Estimated by a model fitted to DFT

Calculations on a Nb-on-Al substitution paired with a P-on-Al substitution in theta-Al2O3 with estimated DFT-HSE06 yield a binding energy E_b for (Nb_Al–P_Al)^1+ formed from Nb_Al^1+ + P_Al^0 (energy cost of separating the pair) of 0.85 eV. Calculations on As on O's site next to Mg on Si's site in HfSiO4 (I41/amd) with ML-DFT-HSE06 yield a binding energy E_b for (As_O–Mg_Si)^2- formed from As_O^0 + Mg_Si^2- (energy cost of separating the pair) of 0.34 eV. With surrogate DFT-HSE06, we obtain for a Zn vacancy paired with an interstitial Ni atom in B4 ZnO (remark: shallow levels aren't counted) a charge-state transition level (1+/0) referenced to the VBM of 0.43 eV. With estimated DFT-HSE06, we obtain for Ge on B's site next to interstitial vanadium (V, which isn't a vacancy) in BN (F-43m) (remark: shallow levels aren't counted) a charge-state transition level (1+/0) referenced to the VBM of 3.9 eV.